Surrogate-model predictions

Q: What does ML-HSE06 hybrid DFT give for the Ti_In-Ni_In associate in InP (remark: shallow levels aren't counted)?
A: The (0/1-) acceptor level above the valence band is 1.26 eV.

Task: estimate the ML-HSE06 hybrid DFT result for the Zr_Si-Sr_Si associate in quartz (SiO2) (P3_221) (remark: shallow levels aren't counted).
Answer: (1-/2-) double acceptor level above the valence band 3.59 eV

Task: estimate the surrogate HSE06 hybrid DFT result for the P_N-Fe_B associate in c-BN (remark: shallow levels aren't counted).
Answer: (2+/1+) double donor level above the valence band 0.61 eV

Task: estimate the ML-estimated HSE06 hybrid DFT result for the Si_i-W_Si associate in sinoite (Si2N2O) (remark: shallow levels aren't counted).
Answer: (0/1-) acceptor level above the valence band 5 eV

Task: estimate the surrogate HSE06 hybrid DFT result for the Sr_Al-Hf_Al associate in rhombohedral perovskite LaAlO3 (remark: shallow levels aren't counted).
Answer: (2+/1+) double donor level above the valence band 0.53 eV

Task: estimate the ML-HSE06 hybrid DFT result for the Ta_Al-O_N associate in AlN (remark: shallow levels aren't counted).
Answer: (3+/2+) triple donor level above the valence band 2.64 eV

Q: What does ML-predicted HSE06 hybrid DFT give for Mg on Hf's site next to interstitial vanadium (V, which isn't a vacancy) in monoclinic HfO2 (P21/c) (remark: shallow levels aren't counted)?
A: The (0/1-) acceptor level above the valence band is 3.86 eV.

Task: estimate the surrogate HSE06 hybrid DFT result for the Y_Ti-Al_Ti associate in anatase TiO2 (remark: shallow levels aren't counted).
Answer: (0/2-) transition level above the valence band 1.25 eV

Q: What does ML-estimated HSE06 hybrid DFT give for the Sb_Zn-Ga_Zn associate in ZnSe (remark: shallow levels aren't counted)?
A: The (1+/0) donor level above the valence band is 1.68 eV.

Q: What does estimated HSE06 hybrid DFT give for the Si_i-Ag_Si associate in Si (remark: shallow levels aren't counted)?
A: The (0/1-) acceptor level above the valence band is 1.04 eV.

Task: estimate the surrogate HSE06 hybrid DFT result for the Na_Zr-Lu_Hf associate in ordered Hf0.5Zr0.5O2 (Pc) (an ordered alloy) (remark: shallow levels aren't counted).
Answer: (2-/4-) transition level above the valence band 1.83 eV

Task: estimate the estimated HSE06 hybrid DFT result for P on Zn's site next to a vacancy of O in wurtzite ZnO (P63mc) (remark: shallow levels aren't counted).
Answer: (5+/3+) transition level above the valence band 0.61 eV